Neural-network predictions for possibly hypothetical materials (not simulated directly)

Calculations on ZnCaLa₂C [P4/mmm, No. 123] with ML-r²SCAN yield an interband ε2 (5 eV) of 5.01.
With ML-r2SCAN+rVV10, we obtain for Fr4MgHgBr2 [P2/c] an interband ε2 (5 eV) of 1.51.
With ML-r2SCAN+rVV10, we obtain for SnEuKS₄ [P2₁, No. 4] an interband ε2 (5 eV) of 4.06.
Calculations on MnHf₆As₂ [P6̄2m, No. 189] with ML-r²SCAN yield an interband ε2 (5 eV) of 10.3.